Surrogate-model predictions

formula, symmetry, system, theory, remark, result
4H-SiC, -, F_i-N_i pair, estimated HSE06, -, binding energy for F_i(-1) + N_i(+1) → F_i–N_i(0) 1.81 eV
GaN, P63mc, "vacancy-mediated tantalum diffusion, wurtzite, on Ga's site, paired with a vacancy of Ga, charge -1", estimated HSE06, -, migration energy 2.78 eV
alpha-quartz GeO2, P3121, Al_Ge-S_O pair, ML-HSE06, shallow levels aren't counted, transition level above valence band (+3/+1) 1.28 eV
polar orthorhombic HfO2, -, Ag_Hf-Ta_Hf complex, ML-predicted HSE06, -, association energy for Ag_Hf(-3) + Ta_Hf(-2) → Ag_Hf–Ta_Hf(-5) -0.5 eV
wurtzite AlN, -, one Ge atom in place of a host Al atom adjacent to Re substituting for Al, ML-estimated HSE06, shallow levels aren't counted, energy of the +3/+2 transition below the conduction band bottom 3.96 eV
diamond cubic Si, -, complex of a Sc_Si substitution and interstitial Ni, ML-HSE06, shallow levels aren't counted, transition level above valence band (+1/0) 0.29 eV
zinc-blende ZnSe, -, substitutional Nb on the Zn sublattice paired with a F atom at an interstitial site, estimated HSE06, -, fixed-charge binding energy (q = -1) 0.27 eV
α-quartz SiO2, -, beryllium atom occupying a silicon site next to lithium on the silicon site, estimated HSE06, -, charge-conserving binding energy for Be_Si(-1) + Li_Si(-1) → Be_Si–Li_Si(-2) 1.27 eV
monoclinic ZrO2, -, substitutional Sn on the Zr site immediately neighbouring Ta on the Zr sublattice, surrogate HSE06, -, charge-neutral pair binding energy 0.44 eV
zincite (zinc oxide), -, oxygen vacancy paired with a vanadium interstitial defect, ML-HSE06 hybrid DFT, -, binding energy (positive if they attract) (between neutral defects) 0.5 eV
θ-Al2O3, -, Mo interstitial in charge state +1, estimated HSE06, -, migration barrier 0.65 eV
beta-Ga2O3, C2/m, single As atom replacing O adjacent to an extra F atom between lattice sites, surrogate HSE06, shallow levels aren't counted, transition level above valence band (-1/-2) 3.19 eV
Ni, -, "Cl_Ni–V_Ni complex, fcc", surrogate r2SCAN, -, kinetic barrier to long-range diffusion 1.09 eV
rutile (TiO2), -, Ga on Ti's site next to La on Ti's site, ML-predicted HSE06, shallow levels aren't counted, -1/-2 charge-state transition energy above the VBM 0.72 eV
zinc-blende GaAs, -, Nb_Ga-V_Ga complex, estimated HSE06, shallow levels aren't counted, 0/-1 ionization level above the VBM 0.25 eV
SnO2, P42/mnm, "Re migration by the interstitial mechanism, rutile, charge +3", ML-predicted r2SCAN, -, migration barrier 1.7 eV